Estimates, from a fitted model

For each compound: ML-estimated static dielectric constant; ML-estimated band gap [electron-volts]; ML-estimated formation energy [eV/atom]; ML-estimated thermal conductivity κ [W/mK]
Mn2VClO4: 10.1 2.27 -2.17 2.56
Mg3Cu9SiRu3O20: 15.1 0.90 -1.44 3.02
BaSiSeO6: 8.7 5.26 -2.28 3.65
HfCr2O10: 8.6 2.02 -1.93 3.08
LiCaTaO4: 18.4 5.03 -3.11 2.62
AgTa0.54Nb0.46O3: 411 2.81 -2.16 1.97
Rb4CoO3: 8.9 1.66 -1.34 1.20
SbP: 34.1 0.82 -0.04 9.2
Ba2Lu0.7Yb0.3TaCe0.018O6.036: 30.4 3.83 -3.55 3.13
Na2Sr2Te3O9: 9.2 3.89 -1.96 1.46
Li2TeW2O9 (Cc): 17.7 3.83 -2.07 1.47
Zn0.16Fe1.84MoO4: 14.6 1.20 -1.76 3.67
ZnF: 10.6 3.18 -1.87 5.6
Cs2CoS2: 7.9 2.34 -1.09 1.02
Rb2Li2Cr3Cl2O10: 5.9 2.49 -1.93 1.64
Pb0.49Sn0.51S (Fm-3m): 165 0.47 -0.49 1.14
Mg3(DyO3)2: 15.3 6.00 -3.43 3.65
Hg2(H4WO6)(H6WO6)·2H2O: 7.7 3.86 -1.17 0.87
ClO3: 5.2 6.58 -0.12 2.17
NaRuRhO4: 12.5 0.61 -1.32 4.70
Ca0.41Sr0.59MnO3: 37.6 1.52 -2.56 2.38
RbAsCdO4: 8.1 3.99 -1.73 1.95
Ce5Lu2Hf6O24: 22.4 3.11 -3.84 2.86
Y2Ti3Nb2Te3O20: 46.3 3.19 -2.64 1.21